# Machine-learning estimates for known or invented materials (not calculations)

[ML-r2SCAN meta-GGA] ordered Ga0.875Al0.125P (F-43m, #216): largest shear thickness coupling k2 = 0 %
[ML-r²SCAN+rVV10 and r²SCAN] Y3AlTe6 (Cmc2_1, #36): largest shear thickness coupling k2 = 0 %
[ML-r2SCAN meta-GGA] NiAl6O10 (Cm, #8): largest shear thickness coupling k2 = 0 %
[ML-r2SCAN meta-GGA] Li3NbO4 (Pmn2_1, #31): largest shear thickness coupling k2 = 31 %
[ML-r²SCAN+rVV10 and r²SCAN] Y3GaSe6 (Cmc21): largest shear thickness coupling k2 = 0 %
[ML-r²SCAN+rVV10 and r²SCAN] BaLi2SnTeS3 (P1, #1): largest shear thickness coupling k2 = 5 %
[ML-r2SCAN meta-GGA] Sr2LaNbN4 (Pmn2_1, #31): largest shear thickness coupling k2 = 40 %
[ML-PBEsol+U] HfMn2V3O12 (P3m1, #156): largest shear thickness coupling k2 = 1 %
[ML-r2SCAN meta-GGA] AuGaTe2 (Cc): largest shear thickness coupling k2 = 1 %
[ML-r²SCAN+U and PBEsol+U] Sr2Hf2ScRhO9 (Cm): largest shear thickness coupling k2 = 2 %
[ML-r2SCAN meta-GGA] La3CuGeSe7 (P63): largest shear thickness coupling k2 = 5 %
[ML-r2SCAN meta-GGA] RbAl5S8 (F-43m, #216): largest shear thickness coupling k2 = 1 %
[ML-r2SCAN meta-GGA] InSbSeS2 (P3m1): largest shear thickness coupling k2 = 12 %
[ML-r2SCAN meta-GGA] ordered LiInSe1.5S0.5 (C2, #5): largest shear thickness coupling k2 = 3 %
[ML-r²SCAN+rVV10 and r²SCAN] AgNbGa2Te2S2 (C2): largest shear thickness coupling k2 = 2 %
[ML-r²SCAN+rVV10 and r²SCAN] Sb2SO6 (P2_12_12, #18): largest shear thickness coupling k2 = 1 %